ML-HSE06 predicts that SiB7O16 in Pmma has an estimated E_gap of 0.88 eV.
ML-r2SCAN gives tetragonal Tl5Gd3O12 in I-4, tetragonal a bulk modulus of 130 GPa.
ML-r2SCAN+rVV10 with HSE06 band edges gives NdMg2(100) on top of Ta3N5(001), coincidence cell 2 (remark: this method failed a lab check; 4f levels left out) an n-type Schottky barrier height of 0.05 eV.
ML-r2SCAN gives the (102) facet of orthorhombic TlBeF3 in Pnma, orthorhombic (from the bulk band edges) a VBM depth below vacuum of 7.12 eV.
ML-r2SCAN+rVV10 predicts that a-Mg0.44Si0.1N0.36O0.1 (density 2.915 g/cm³) (remark: a learned potential made the glass) has a Young's modulus of elasticity of 197 GPa.
ML-r2SCAN and r2SCAN+rVV10 gives orthorhombic HgZnS2 in Pmn2_1, orthorhombic an ε_∞ of 7.09.
ML-r2SCAN predicts that rhombohedral Sr6Lu6Pa3WO24 in R-3m, rhombohedral has a ΔE_f of -3.53 eV atom⁻¹.
ML-r2SCAN gives Co0.62Ti0.12B0.26 metallic glass (remark: a learned potential made the glass) a formation energy of -0.12 eV atom⁻¹.
ML-r2SCAN+rVV10 with HSE06 band edges gives TaC(100)/1L-ZrS3 (remark: this method failed a lab check) an n-type Schottky barrier height of 0.01 eV.
ML-r2SCAN+rVV10 predicts that Pb2EuI6 in R-3m has an effective mass of holes of 23.6 m_0.
ML-HSE06 + spin-orbit coupling predicts that the GaAsP (56.25% P)/In0.25Al0.5625Ga0.1875As heterojunction, pseudomorphic on InP(001) (remark: this method failed a lab check) has a ΔE_v (GaAs0.4375P0.5625 relative to In0.25Al0.5625Ga0.1875As) of 0.29 eV.
ML-r2SCAN predicts that La6YGeSe3S9 in P-62m (remark: without LO-TO splitting) has a top zone-centre optical mode of 336 cm^-1.
ML-r2SCAN+U gives rhombohedral Na3Li3Bi2F12 in R-3c, rhombohedral a G of 19.9 GPa.
ML-DD-r2SCANH with spin-orbit coupling gives LaTaN3 in C2/m an estimated E_gap of 1.85 eV.
ML-PBEsol predicts that Sc2Pt4AlGe in P-6 has an intrinsic resistivity at 300 K of 43.3 μΩ cm.
ML-HSE06 + spin-orbit coupling predicts that GaAs/AlAs0.5P0.1875Sb0.3125 on GaAs(001) (remark: this method failed a lab check) has a ΔE_c (AlAs0.5P0.1875Sb0.3125 relative to GaAs) of 0.00 eV.
ML-r2SCAN+rVV10 with HSE06 band edges predicts that the PbO(100)/AlGa3N4(010) [wurtzite (11-20)] heterojunction has a ΔE_v (PbO relative to AlGa3N4) of 0.19 eV.
ML-r2SCAN gives the (211) facet of cubic BaTaO3 in Pm-3m, cubic a work function Φ of 2.58 eV.
ML-r2SCAN gives Pd9La2Sb in P4/mmm an ω_p of 3.00 eV.
ML-r2SCAN with HSE06 band edges gives Ni on Zn's site in Zn2GeSiN4 in I-4 (remark: further charges may be stable) a (0/+) level relative to the valence band maximum of 1.09 eV.
ML-r2SCAN+rVV10 gives V(110) on C(0001) (graphite structure) (remark: this method failed a lab check) a W_sep of 1.69 J m⁻².
ML-r2SCAN predicts that Fe0.67Zr0.09B0.24 metallic glass (remark: a learned potential made the glass) has a formation energy of -0.03 eV atom⁻¹.
ML-r2SCAN+rVV10 predicts that NaSnAsO3F(OH) (2L) (remark: this method failed a lab check) has a work of separation W_sep of 0.538 J m⁻².
ML-r2SCAN+rVV10 gives a neutral S-site vacancy (VS) in tetragonal ZnAl2S4 in P-42m, tetragonal (S-rich) a formation enthalpy of 3.76 eV.
ML-r2SCAN gives CaRbVO4 in Pnma an effective mass of electrons of 5.1 m_0.
ML-r2SCAN predicts that Rb4BaZn6Si4P10 in Pc has an effective mass of holes of 0.96 m_0.
ML-r2SCAN+rVV10 gives CoSi2(110)/1L-arsenene an unrelaxed separation energy per unit area of 1.34 J m⁻².
ML-r2SCAN+rVV10 predicts that orthorhombic Ge5H9N9 in Pca2_1, orthorhombic has an effective mass of electrons of 0.45 m_0.
ML-r2SCAN predicts that monoclinic ScV4C4 in C2/m, monoclinic has a bulk modulus of 222 GPa.
ML-r2SCAN gives Ni2CO4 in P-1 a ΔE_f of -1.25 eV atom⁻¹.
ML-r2SCAN+rVV10 gives monoclinic SrAlTe2 in Pm, monoclinic (remark: without LO-TO splitting) a top zone-centre optical mode of 355 cm^-1.
ML-r2SCAN+U and HSE06 gives Ni2TiSi2O8 in P21 an ε_∞ of 3.50.